formula  space group  case  functional  result
Ta$_2$MoSi$_2$(100)  P$\bar{4}$  -  ML-DFT (r2SCAN)  adsorption energy of CO by r2SCAN -2.30 eV
Zr$_2$NiPd(102)  Amm2  -  ML-DFT (r2SCAN)  adsorption energy of H by r2SCAN -1.00 eV
Sb$_{10}$Te$_{19}$(100)  P4$_2$/n  -  an ML model of the study of adsorption in HSE06 (starting from r2SCAN+rVV10's structures)  adsorption energy of S by HSE06 0.50 eV
Mg$_3$Sn(001)  Pmmn  -  ML-RPBE  adsorption energy of H by RPBE -0.12 eV
Y$_4$Pd$_2$Zn(0001)  R$\bar{3}$m  -  ML-RPBE  adsorption energy of H by RPBE -0.63 eV
MgZn5Ti12O30  Pm  (021) surface  ML-BEEF-vdW, on RPBE's structures  adsorption energy of H by BEEF-vdW 0.17 eV
Ba$_2$SnS$_4$(110)  Ama2  -  an ML model of the study of adsorption in HSE06 (starting from r2SCAN+rVV10's structures)  adsorption energy of H by HSE06 0.85 eV
RuC  Fm-3m  (100) surface  ML-BEEF-vdW, on RPBE's structures  adsorption energy of O by BEEF-vdW 0.28 eV
SmCoB$_4$(11$\bar{2}$0)  P6$_3$mc  -  ML-RPBE  adsorption energy of H by RPBE -0.90 eV
La$_{15}$Ni$_4$Pt$_2$N$_6$(102)  P4/nmm  -  ML-DFT (r2SCAN)  adsorption energy of O by r2SCAN -3.00 eV
Bi$_4$Se$_3$O$_3$(010)  Pmc2$_1$  -  ML-BEEF-vdW, on RPBE's structures  adsorption energy of CO by BEEF-vdW -0.18 eV
NdAgTe$_2$(001)  P$\bar{4}$2$_1$m  -  ML-RPBE  adsorption energy of C by RPBE 4.67 eV